TmPtAl (P213) | ML-r2SCAN meta-GGA | bulk modulus 116 GPa
amorphous SiO2/HfO2 with a mixed-oxide dipole layer (50% Mg, 50% Te) | ML-r2SCAN meta-GGA (remark: a learned potential made the glass; this method failed a lab check; the HfO2 is largely crystalline) | threshold shift -0.524 V
MnMgO2 (R-3m) | ML-r2SCAN meta-GGA | electron effective mass 0.36 m_e
WS2(0001) deposited on Zr3GeO8(101) | ML-r2SCAN+rVV10 with HSE06 band edges | valence offset (film less substrate) 1.65 eV
MgIn2SnN4 (Pmn21), In and N on each other's sites, charge: 0 | ML-r2SCAN meta-GGA | energy to exchange two nearby atoms 7.46 eV
NiAl(110) on a fluorite-type CaF2(110) substrate | ML-r2SCAN+rVV10 with HSE06 band edges | electron barrier 3.53 eV
Au2RhPd3Y3Ca8 (C2/m) | ML-r2SCAN meta-GGA | plasma frequency 2.45 eV
Al3IrRhNiZr3 (P-6) | ML-r2SCAN meta-GGA | plasma frequency 3.25 eV
amorphous Ge25Sb25Te25Se25 | ML-r2SCAN+rVV10 (remark: a learned potential made the glass) | formation energy -0.03 eV/atom
1L-Bi2Se3/Ag(111) interface | ML-r2SCAN+rVV10 | unrelaxed work of separation 0.78 J/m²
SiAs4Se7 (P-3m1) | ML-r2SCAN+D4 | bulk modulus 39.3 GPa
KYHgSe3 (Cmcm) | ML-r2SCAN+rVV10 | static dielectric constant 14.8
1L-α-In2Se3 (octahedral In down)/RhTe2 interface | ML-r2SCAN+rVV10 | unrelaxed work of separation 0.33 J/m²
amorphous Ge0.83Ca0.09P0.08O1.95 | ML-r2SCAN+rVV10 (remark: a learned potential made the glass) | Young's modulus 51.2 GPa
Zn(0001) on a monoclinic tungsten trioxide-type WO3(010) substrate | ML-r2SCAN+rVV10 with HSE06 band edges | electron barrier 0.12 eV
CoLaSr2O5 (Fmmm), (113)-oriented surface | ML-r2SCAN meta-GGA | adsorption energy of F by r2SCAN -1.03 eV